ML estimates (not calculations):

| Crystal | Symmetry | Case | Functional | Remark | Result |
|---|---|---|---|---|---|
| CuSbS2 | Pnma | Cu and Sb on each other's sites, charge: 0 | ML-r2SCAN+rVV10 | - | formation energy of a close antisite pair 1.77 eV |
| AgK2RbBr4 | Cmcm | - | ML-r2SCAN+rVV10 | - | m_h* 3.6 m0 |
| WMoS4 | P-6m2 | (10-10) surface | ML-r2SCAN+rVV10 | - | surface energy γ 1.60 J/m^2 |
| MgTe/In0.625Al0.375Sb on InSb(001) | - | - | ML-HSE06+SOC | this method failed a lab check | conduction-band offset (In0.625Al0.375Sb minus MgTe) -0.92 eV |
| Al4ZnLa5 | P4/mmm | (001)-oriented surface | ML-r2SCAN | - | workfunction 3.46 eV |
| NiV2O10S2 | P-1 | - | ML-r2SCAN+U | - | m_h* 6.8 m0 |
| Fe23O32 | C2/m | - | ML-HSE06 | - | high-frequency dielectric constant ε_∞ 5.97 |
| As2SeS2 | P2_1/c | oxygen-on-arsenic substitution (OAs) | ML-HSE06 | further charges may be stable | (0/−) thermodynamic transition level above the valence band edge 0.92 eV |
| a-Nb54Sb13Se33 | - | - | ML-r2SCAN | a learned potential made the glass | DC dielectric constant 19.5 |
| fcc gallium | - | dilute Ni solute | ML-r2SCAN | - | solution energy relative to the elemental solute -0.33 eV |
| BiAgGa6BaS12 | P1 | - | ML-r2SCAN+rVV10 | - | m_h* 3.3 m0 |
| Ni2CoFe | Amm2 | (100)-oriented surface | an ML model of the study of adsorption in HSE06+D4 (starting from r2SCAN's structures) | - | ΔE_ads of H (HSE06-D4) -0.81 eV |
| lithium ytterbium fluoride | I4_1/a | - | ML-r2SCAN | - | predicted VBM–CBM gap 1.22 eV |
| palladium monogermanide | P-31c | (0001)-oriented surface | ML-r2SCAN | - | DFT-r2SCAN H2O adsorption energy -0.33 eV |
| film of rhombohedral Ti5Al2C3(0001) on trigonal Ge2As2Te5(0001) | - | - | ML-r2SCAN+rVV10 with HSE06 band edges | this method failed a lab check | electron injection barrier -0.10 eV |
| amorphous 64.9SiO2–31.1Al2O3–4.1La2O3 (mol%) | - | - | an ML model of a learned potential | - | mass density ρ_m 2.74 g/cm^3 |